Surrogate-model predictions

{"compound": "4H-CSi", "space_group": "P6₃mc", "system": "N substituting for C neighboring a Co interstitial defect (N_C–Coᵢ)", "method": "ML-DFT-HSE06", "binding energy (positive if they attract) (between neutral defects) [eV]": 1.07}
{"compound": "monoclinic HfO2", "space_group": "P21/c", "system": "N on O's site next to interstitial vanadium (V, which isn't a vacancy)", "method": "ML-predicted DFT-HSE06", "binding energy (positive if they attract) (between neutral defects) [eV]": 3.19}
{"compound": "Si", "system": "substitutional Ag impurity neighboring a substitutional Ag impurity (Ag_Si–Ag_Si)", "method": "ML-predicted DFT-HSE06", "remark": "shallow levels aren't counted", "transition level above valence band (0/-1) [eV]": 0.68}